Machine-learning estimates (not first-principles results):

With ML-r2SCANh, we obtain for AsNb3O6 (space group P-62m) an electronic contribution to the dielectric constant of 8.
Calculations on the β-Al0.5In0.5GaO3–β-Al1.5Ga0.5O3 heterointerface on β-Ga2O3(001) with an ML model of a dielectric-dependent hybrid + SOC (remark: this method failed a lab check) yield a valence band step from β-Al1.5Ga0.5O3 to β-Al0.5In0.5GaO3 of 0.5 eV.
With ML-HSE06, we obtain for a missing titanium atom (v_{Ti}) in Sr2TiO4 (strontium orthotitanate) (space group P21/c) (remark: further charges may be stable) an E(1+/0) - E_VBM of 2.1 eV.
With ML-r2SCAN, we obtain for BaCa2Al4SiO11 (space group P4/mmm) (remark: without LO-TO splitting) a top zone-centre optical mode of 995 cm-1.
Calculations on a (101)-oriented surface of In2Hg3Au3Se3Cl3F6 (space group P21/m) with ML-r2SCAN yield a valence band maximum below the vacuum level of 6.4 eV.
With ML-r2SCAN with HSE06's shift, we obtain for glassy Ge42Sb27Se31 (remark: a learned potential made the glass; this method failed a lab check) a predicted band gap energy by the Tauc method of 0.4 eV.
Calculations on molybdenum diffusion via vacancies in Mn2MoGe (space group I4/mmm) (path: the easiest) with ML-r2SCAN on a learned potential's paths yield an Em of 1.7 eV.
With ML-r2SCAN, we obtain for LiSeF5 (space group Cc) an electronic contribution to the dielectric constant of 2.1.
Calculations on a (100)-oriented surface of Zr15Nb3Ru8W4 (space group P2/m) with ML-r2SCAN yield a r2SCAN-calculated adsorption energy E_ads for CH3 of -0.3 eV.
Calculations on Y(0001) in contact with polar orthorhombic hafnia-type ZrO2(210) with ML-r2SCAN+rVV10 with HSE06 band edges yield an n-SBH of 0.9 eV.
With ML-r2SCAN+rVV10, we obtain for H2Te2O3F4 (space group Fdd2) a shear modulus of 14 GPa.
With ML-r2SCAN, we obtain for an isolated Ag impurity in fcc palladium an enthalpy of solution from the pure element of 0.0 eV.